# Surrogate-model predictions for materials that may not exist (not calculations)

With ML-r2SCAN+rVV10 with HSE06 band edges, we obtain for a body-centered tetragonal In(001)/orthorhombic RuGa2(001) Schottky contact (remark: this method failed a lab check) an electron barrier of 0.76 eV. Calculations on the LaY0.75Al0.25O3/LaSc0.5Ga0.5O3 interface on a (001) KTa0.75Sb0.25O3 substrate with an ML model of a dielectric-dependent hybrid + spin-orbit coupling (remark: this method failed a lab check) yield an electron barrier from the first layer into the second of -0.19 eV. Calculations on C2/m CuAl(10-1) on Pmc21 AlGaN2(010) [wurtzite (10-10)], fit 3 with ML-r2SCAN+rVV10 with HSE06 band edges (remark: this method failed a lab check) yield an electron barrier of 1.98 eV. Calculations on Rb3Cu2Br5 [Pnma] with ML-r2SCAN+rVV10 (remark: without LO-TO splitting) yield a highest zone-center phonon of 207 cm-1. Calculations on Cl1 F1 H1 Y1 [R3m] with ML-r2SCAN+rVV10 yield an electron effective mass of 1.93 m_e. Calculations on As2 O5 Pt1 Sr1 [Pmmn] with ML-r2SCAN meta-GGA yield a hole mass of 1.35 m_e. Calculations on SrCu(SeO4)2 [P-1] with ML-PBEsol+U (remark: without LO-TO splitting) yield a highest zone-center phonon of 894 cm-1. With ML-r2SCAN+rVV10, we obtain for non-crystalline Ge–Si–Te–Se (15 at.% Ge, 37 at.% Si, 28 at.% Te and 20 at.% Se) (remark: a learned potential made the glass) a Young's modulus of 31.0 GPa.